Estimated by a model fitted to DFT

bixbyite In2O3 (Ia-3), I on O's site next to W on In's site
functional: surrogate hybrid DFT (HSE06)
binding energy (positive if they attract) (Fermi level at mid-gap): -1.19 eV

monoclinic HfO₂ (No. 14), F in an interstitial position paired with a substitutional Te impurity at the O site (Fᵢ–Te_O)
functional: estimated hybrid DFT (HSE06)
binding energy (positive if they attract) (Fermi level at the conduction band's bottom): 0.6 eV

baddeleyite (ZrO₂), substitutional Cd impurity at the Zr site paired with a substitutional Be impurity at the Zr site (Cd_Zr–Be_Zr)
functional: surrogate hybrid DFT (HSE06)
remark: shallow levels aren't counted
transition level above valence band (0/-1): 1.21 eV

sinoite (Si₂N₂O), Co in an interstitial position paired with a substitutional Cl impurity at the N site (Coᵢ–Cl_N)
functional: surrogate hybrid DFT (HSE06)
remark: shallow levels aren't counted
transition level above valence band (+3/+1): 2.56 eV

GaSb, Coᵢ migration, q = 0
functional: ML-estimated hybrid DFT (HSE06)
migration barrier: 0.21 eV

4H-SiC (P63mc), Ti on Si's site next to Ti on Si's site
functional: ML-estimated hybrid DFT (HSE06)
remark: shallow levels aren't counted
transition level above valence band (0/-1): 2.85 eV

β-Si₃N₄ (No. 176), substitutional Zr impurity at the Si site paired with a substitutional Ta impurity at the Si site (Zr_Si–Ta_Si)
functional: estimated hybrid DFT (HSE06)
binding energy (positive if they attract) (Fermi level at mid-gap): 0.17 eV

Si, Na in an interstitial position paired with Fe in an interstitial position (Naᵢ–Feᵢ)
functional: ML-estimated hybrid DFT (HSE06)
remark: shallow levels aren't counted
transition level below conduction band (+2/+1): 0.81 eV

wurtzite BeO (No. 186), C in an interstitial position paired with a substitutional N impurity at the O site (Cᵢ–N_O)
functional: ML-hybrid DFT (HSE06)
remark: shallow levels aren't counted
transition level above valence band (+3/+1): 2.2 eV

zinc-blende ZnS (F-43m), Cd on Zn's site next to interstitial N
functional: estimated hybrid DFT (HSE06)
binding energy (positive if they attract) (Cd_Zn(0) + N_i(-1) → Cd_Zn–N_i(-1)): 0.17 eV

AlN, N-site vacancy paired with a substitutional Na impurity at the Al site (V_N–Na_Al)
functional: estimated hybrid DFT (HSE06)
binding energy (positive if they attract) (Na_Al(-1) + v_N(+1) → Na_Al–v_N(0)): 3.02 eV

rutile TiO₂, substitutional Sc impurity at the Ti site paired with a substitutional N impurity at the O site (Sc_Ti–N_O)
functional: surrogate hybrid DFT (HSE06)
remark: shallow levels aren't counted
transition level above valence band (+6/+4): 0.75 eV